Estimated by a model fitted to DFT

Formula  Symmetry  System  Method  Remark  Result
α-quartz SiO2  P3221  substitutional Se on the O sublattice beside a Ga atom occupying a Si site  ML-HSE06  shallow levels aren't counted  +3/+1 thermodynamic level (from VBM) 0.91 eV
InGaZnO4  P2/m  Hf on Ga's site next to Nb on Ga's site, an ordered alloy  ML-predicted HSE06  -  neutral binding energy -0.39 eV
wurtzite GaN  -  interstitial Cu adjacent to Ge occupying one Ga site  ML-predicted HSE06  shallow levels aren't counted  +2/0 thermodynamic level (from VBM) 2.55 eV
wurtzite AlN  P63mc  W on Al's site next to a vacancy of Al  estimated HSE06  -  binding energy (positive if they attract) (W_Al(0) + v_Al(-3) → W_Al–v_Al(-3)) 0.6 eV
Hf0.5Zr0.5O2 in hafnia's polar orthorhombic form, with Hf and Zr in alternate (001) planes  -  Mg in place of one Hf atom beside substitutional Li on the Hf sublattice  ML-predicted HSE06  shallow levels aren't counted  transition level above valence band (-1/-2) 1.59 eV
4H-SiC  -  Co in place of one Si atom paired with Zn substituting for Si  estimated HSE06  -  binding energy (positive if they attract) (Co_Si(+1) + Zn_Si(-1) → Co_Si–Zn_Si(0)) 0.88 eV
zinc-blende ZnSe  -  vacancy on the selenium site beside arsenic at a selenium site  surrogate HSE06  -  complex binding energy for total charge +1 0.82 eV
θ-Al2O3  -  one Mg atom in place of a host Al atom adjacent to the Cr interstitial  estimated HSE06  -  complex binding energy for total charge 0 0.82 eV
β-Si3N4  -  complex of a Be atom occupying a Si site and an In atom occupying a Si site  ML-estimated HSE06  -  binding energy of the pair in charge state -3 -1.13 eV
bixbyite Sc2O3  -  nearest-neighbor pair of a cobalt interstitial and carbon in place of one oxygen atom  ML-HSE06  -  binding energy of the +1 complex 1.55 eV
Si2N2O  Cmc21  As_N-Ga_Si complex  ML-HSE06  shallow levels aren't counted  E(+3/+1) − E_VBM 0.49 eV
bromellite (BeO)  -  extra N atom between lattice sites adjacent to Ni at an interstitial site  surrogate HSE06  -  binding energy (positive if they attract) (N_i(-1) + Ni_i(0) → N_i–Ni_i(-1)) 1.16 eV
fluorite CaF2  -  nearest-neighbour configuration of one Ta atom in place of a host Ca atom and the Be interstitial  ML-estimated HSE06  -  pair binding energy at total charge -3 1.26 eV
CuAu-I ordered InGaAs2  -  first-neighbour pair formed by an interstitial F atom and N at a site normally held by As, an ordered alloy  surrogate HSE06  -  binding energy (positive if they attract) (N_As(0) + F_i(-1) → N_As–F_i(-1)) 0.31 eV
rutile TiO2  -  substitutional Ca on the Ti site as a nearest neighbour of a single Cr interstitial  ML-estimated HSE06  shallow levels aren't counted  transition level for +1/0 relative to the VBM 1.78 eV
wurtzite ZnO  -  one Re atom in place of a host Zn atom paired with substitutional Sn on the Zn site at nearest-neighbour distance  ML-HSE06  -  pair binding energy (Re_Zn(+1) + Sn_Zn(+2) → Re_Zn–Sn_Zn(+3)) -0.82 eV